Surrogate-model predictions for materials that may not exist (not simulated directly):

[ML-r2SCAN meta-GGA] hexagonal WIr7 (space group P-6m2): mean linear thermal expansion at 300 K = 6 ppm/K
[ML-r²SCAN+rVV10] Cd4Te3Se (space group P-43m): mean linear thermal expansion at 300 K = 4 ppm/K
[ML-r2SCAN meta-GGA] orthorhombic SrMn2P4 (space group Fddd): mean linear thermal expansion at 300 K = 13 ppm/K
[ML-r²SCAN, quasi-harmonic to first order] tetragonal Ti4Al8Au3 (space group I4/mmm): mean linear thermal expansion at 300 K by r2SCAN = 11 10⁻⁶/K